ilmenite-type CaSnO$_{3}$ (0001) with a MoN (11$\bar{2}$0) overlayer
functional: ML-r2SCAN+rVV10 with HSE06 band edges
remark: this method failed a lab check
Schottky barrier height for electrons: 0.12 eV

NaCl (100) with a Ta$_{2}$Ni (110) overlayer, coincidence cell 2
functional: ML-r2SCAN+rVV10 with HSE06 band edges
remark: this method failed a lab check
Schottky barrier height for electrons: 1.44 eV

LaGaO$_{3}$ (001) with a NbGe$_{2}$ (0001) overlayer, coincidence cell 2
functional: ML-r2SCAN+rVV10 with HSE06 band edges
remark: this method failed a lab check
Schottky barrier height for electrons: 1.89 eV

B$_{6}$O (10$\bar{1}$1) with a TiAl (110) overlayer
functional: ML-r2SCAN+rVV10 with HSE06 band edges
remark: this method failed a lab check
Schottky barrier height for electrons: 0.93 eV

SrMg$_{2}$Bi$_{2}$ (0001) with a Pd (111) overlayer
functional: ML-r2SCAN+rVV10 with HSE06 band edges
remark: this method failed a lab check
Schottky barrier height for electrons: 0.51 eV

I4/mmm Pt2Si(112) on P4/nbm BaAl2Te4(100)
functional: ML-r2SCAN+rVV10 with HSE06 band edges
remark: this method failed a lab check
Schottky barrier height for electrons: 0.66 eV

Pbam Ru5Si3(110) on F-43m SiGe(110)
functional: ML-r2SCAN+rVV10 with HSE06 band edges
remark: this method failed a lab check
Schottky barrier height for electrons: 0.75 eV

cubic ZnS (100) with a B$_{13}$C$_{2}$ (01$\bar{1}$2) overlayer
functional: ML-r2SCAN+rVV10 with HSE06 band edges
remark: this method failed a lab check
Schottky barrier height for electrons: 1.63 eV

YF$_{3}$ (010) with a Cu (111) overlayer, coincidence cell 2
functional: ML-r2SCAN+rVV10 with HSE06 band edges
remark: this method failed a lab check
Schottky barrier height for electrons: 3.78 eV

Ga$_{2}$AsP (112) [zincblende (110)] with a NiSb (0001) overlayer
functional: ML-r2SCAN+rVV10 with HSE06 band edges
remark: this method failed a lab check
Schottky barrier height for electrons: 1.18 eV

Sr$_{2}$Sn (100) with a tetragonal MoO$_{2}$ (100) overlayer
functional: ML-r2SCAN+rVV10 with HSE06 band edges
remark: this method failed a lab check
Schottky barrier height for electrons: 0.66 eV

Pm-3n Mo3Ge(100) on P-3m1 Hf2N2S(0001)
functional: ML-r2SCAN+rVV10 with HSE06 band edges
remark: this method failed a lab check
Schottky barrier height for electrons: 0.12 eV

ZrS$_{3}$ (001) with a LaB$_{6}$ (111) overlayer
functional: ML-r2SCAN+rVV10 with HSE06 band edges
remark: this method failed a lab check
Schottky barrier height for electrons: 0.16 eV

CdF$_{2}$ (110) with a Ti (0001) overlayer
functional: ML-r2SCAN+rVV10 with HSE06 band edges
remark: this method failed a lab check
Schottky barrier height for electrons: 0.01 eV

Rb$_{2}$O (111) with a PdCoO$_{2}$ (01$\bar{1}$2) overlayer
functional: ML-r2SCAN+rVV10 with HSE06 band edges
remark: this method failed a lab check
Schottky barrier height for electrons: 2.17 eV

Fd-3m ZrMo2(110) on R3m MoS2(0001), fit 2
functional: ML-r2SCAN+rVV10 with HSE06 band edges
remark: this method failed a lab check
Schottky barrier height for electrons: 0.59 eV

SnS (100) with a VB (010) overlayer
functional: ML-r2SCAN+rVV10 with HSE06 band edges
remark: this method failed a lab check
Schottky barrier height for electrons: 0.11 eV

SrAgP (10$\bar{1}$2) with an ErAs (100) overlayer
functional: ML-r2SCAN+rVV10 with HSE06 band edges
remark: this method failed a lab check; 4f levels left out
Schottky barrier height for electrons: 0.93 eV

Bi$_{2}$Se$_{3}$ (0001) with a Ta$_{2}$B (001) overlayer
functional: ML-r2SCAN+rVV10 with HSE06 band edges
remark: this method failed a lab check
Schottky barrier height for electrons: -0.61 eV

Ba$_{2}$PCl (10$\bar{1}$4) with an Au (111) overlayer
functional: ML-r2SCAN+rVV10 with HSE06 band edges
remark: this method failed a lab check
Schottky barrier height for electrons: 0.82 eV

Fm-3m Al(100) on P63mc BeO(10-10), fit 2
functional: ML-r2SCAN+rVV10 with HSE06 band edges
remark: this method failed a lab check
Schottky barrier height for electrons: 4.55 eV

CuAlS$_{2}$ (101) with a Pd$_{5}$B$_{2}$ (11$\bar{1}$) overlayer
functional: ML-r2SCAN+rVV10 with HSE06 band edges
remark: this method failed a lab check
Schottky barrier height for electrons: 1.93 eV

LaAsTe (001) with a CuAl$_{2}$ (101) overlayer
functional: ML-r2SCAN+rVV10 with HSE06 band edges
remark: this method failed a lab check
Schottky barrier height for electrons: 0.00 eV

4H SiC (10$\bar{1}$0) with a Pd (100) overlayer
functional: ML-r2SCAN+rVV10 with HSE06 band edges
remark: this method failed a lab check
Schottky barrier height for electrons: 2.00 eV

P63/mmc Ru(0001) on P3221 SiO2(10-10)
functional: ML-r2SCAN+rVV10 with HSE06 band edges
remark: this method failed a lab check
Schottky barrier height for electrons: 3.79 eV

SnF$_{3}$ (100) with a Fe$_{3}$Si (110) overlayer
functional: ML-r2SCAN+rVV10 with HSE06 band edges
remark: this method failed a lab check
Schottky barrier height for electrons: 1.27 eV

BaSnO$_{3}$ (100) with a FeB (210) overlayer
functional: ML-r2SCAN+rVV10 with HSE06 band edges
remark: this method failed a lab check
Schottky barrier height for electrons: -0.19 eV

Li$_{2}$AgSb (110) with a ZrN (100) overlayer
functional: ML-r2SCAN+rVV10 with HSE06 band edges
remark: this method failed a lab check
Schottky barrier height for electrons: 0.80 eV

I4/m Hf5Te4(100) on P63/mmc Na3P(0001)
functional: ML-r2SCAN+rVV10 with HSE06 band edges
remark: this method failed a lab check
Schottky barrier height for electrons: 0.12 eV

CdF$_{2}$ (110) with a Ti$_{3}$Al (0001) overlayer
functional: ML-r2SCAN+rVV10 with HSE06 band edges
remark: this method failed a lab check
Schottky barrier height for electrons: 0.02 eV

AlP (110) with an Ir (110) overlayer
functional: ML-r2SCAN+rVV10 with HSE06 band edges
remark: this method failed a lab check
Schottky barrier height for electrons: 0.77 eV

Im-3m Nb(110) on F-43m BSb(110)
functional: ML-r2SCAN+rVV10 with HSE06 band edges
remark: this method failed a lab check
Schottky barrier height for electrons: 0.90 eV